Q: What does ML-r2SCAN meta-GGA give for Ba₄RhSn (C2/c)?
A: The ħω_p is 1.59 eV.

Q: What does ML-r2SCAN meta-GGA give for Mo₃TcC₂ (P2₁)?
A: The ħω_p is 3.02 eV.

Q: What does ML-r2SCAN meta-GGA give for Pd₄Be₃Si (Fd-3m)?
A: The ħω_p is 6.39 eV.

Task: estimate the ML-r2SCAN meta-GGA result for Mn₆AlCr₄Co₂F₅ (P-3m1).
Answer: ħω_p 2.13 eV

Q: What does ML-r2SCAN, from the Fermi surface give for Ti₂GaN MAX phase?
A: The average Drude plasma frequency is 3.75 eV.

Q: What does ML-r2SCAN meta-GGA give for Hf₂AlTl (P6₃/mmc)?
A: The ħω_p is 3.89 eV.

Task: estimate the ML-r2SCAN meta-GGA result for TiVSi3 (Cmcm).
Answer: ħω_p 2.81 eV

Q: What does ML-r2SCAN meta-GGA give for Hf₁₅CuGe₁₆ (Cm)?
A: The ħω_p is 2.54 eV.

Q: What does ML-r2SCAN meta-GGA give for Y3Ti11SnS8 (Cmc21)?
A: The ħω_p is 1.77 eV.

Q: What does ML-r2SCAN meta-GGA give for Nd₂TcN₃ (Immm)?
A: The ħω_p is 2.96 eV.

Q: What does ML-r2SCAN meta-GGA give for V₄InGe₂Se (P-6m2)?
A: The ħω_p is 2.03 eV.

Task: estimate the ML-r2SCAN meta-GGA result for SrY₂Rh₉ (R-3m).
Answer: ħω_p 3.59 eV

Q: What does ML-r2SCAN meta-GGA give for Li2Si4GeIr2 (Cm)?
A: The ħω_p is 3.32 eV.

Task: estimate the ML-r2SCAN meta-GGA result for BaSr₇Al₁₂PdPt₇ (R3m).
Answer: ħω_p 2.93 eV

Q: What does ML-r2SCAN meta-GGA give for CaTm₈Mg₇ScAl₇ (Cm)?
A: The ħω_p is 2.09 eV.

Task: estimate the ML-r2SCAN meta-GGA result for Hf₆SnAl₅ (Cmmm).
Answer: ħω_p 4.27 eV

Task: estimate the ML-r2SCAN meta-GGA result for CrNiAs (Pnma).
Answer: ħω_p 2.02 eV

Q: What does ML-r2SCAN meta-GGA give for Ba₂As₂Ge (C2/m)?
A: The ħω_p is 1.16 eV.

Q: What does ML-r2SCAN meta-GGA give for SrSbPt₂Ga₂ (P-3m1)?
A: The ħω_p is 5.30 eV.

Task: estimate the ML-r2SCAN meta-GGA result for ScO₁₂Sn₃ (P4/mmm).
Answer: ħω_p 0.92 eV

Q: What does ML-r2SCAN meta-GGA give for Ta₂MoSn (P4/nmm)?
A: The ħω_p is 3.35 eV.

Q: What does ML-r2SCAN meta-GGA give for HfZn2Sb2 (P4/mbm)?
A: The ħω_p is 3.27 eV.

Task: estimate the ML-r2SCAN+rVV10 result for Ba7Bi3O2 (I4/mmm).
Answer: ħω_p 1.85 eV

Task: estimate the ML-r2SCAN, from the Fermi surface result for SrAl₂ (Fd-3m).
Answer: average Drude plasma frequency 5.57 eV